Estimates, from a fitted model

Each compound, then its ML-estimated band gap [electron volts]
BiBr$_{12}$Cs$_{4}$I$_{3}$Sn$_{2}$ = 2.02
Cr$_{1.4}$Co$_{0.6}$O$_{3}$ = 2.58
Ge$_{0.9}$Ga$_{0.1}$ = 0.70
LiZr1.27W0.73O6 = 3.76
RbHgBiSe$_{3}$ = 1.36
CsSn0.13Ge0.87Br3 = 2.36
Nd$_{0.2}$La$_{0.8}$SnO$_{3}$ = 3.00
CaTi$_{2}$(PO$_{5}$)$_{2}$ = 3.32
LiSi0.1Ge0.9BO4 = 6.25
Sb$_{2}$S$_{0.3}$Se$_{2.7}$ = 1.17
CsPbI0.57Br2.43 = 2.28
F$_{11}$NiY$_{3}$ = 6.01
C$_{0.8}$Si$_{0.2}$ = 3.55
HoSb(AsS3)2 = 1.54
YBr$_{0.1}$F$_{2.9}$ = 8.87
BaSnGa$_{2}$S$_{6}$ = 2.88
Mo$_{0.5}$Os$_{0.5}$NiP$_{8}$ = 0.21
MgZn4Se5 = 2.91
Li2MgSnS4 (Pmn21) = 3.26
AlAuCl$_{4}$ = 3.70
NdZnAsSe = 1.26
Cu$_{0.55}$Zn$_{0.45}$Cr$_{2}$Se$_{4}$ = 0.98
Ba$_{3}$As$_{4}$Lu$_{2}$O$_{16}$ = 4.71
Zn$_{0.99}$Cu$_{1.96}$Si$_{0.703}$Sn$_{0.28}$Se$_{4}$S$_{0.037}$ = 1.65
K$_{3}$Nd$_{0.9}$Sm$_{0.1}$Br$_{6}$ = 4.80
Ni$_{0.95}$Pd$_{0.05}$Pr$_{2}$MnS$_{5}$ = 0.95
Mg$_{0.17}$Hg$_{0.83}$Te = 0.25
Au$_{2}$S$_{2}$Sn = 1.22
AsCsO4Zn = 5.03
In$_{2}$Li$_{2}$Se$_{6}$Zr = 1.82
Ti$_{0.62}$Ge$_{0.38}$O$_{2}$ = 3.20
Y$_{8}$Sb$_{2}$S$_{15}$ = 2.04